Estimates, from a fitted model

The ML-estimated formation enthalpy per atom characteristic of BaH₁₂C₆S₂O₁₂F₄ is -1.1 eV/atom.

Room-temperature ML-estimated enthalpy of formation of In₂NiO₄: -1.7 eV/atom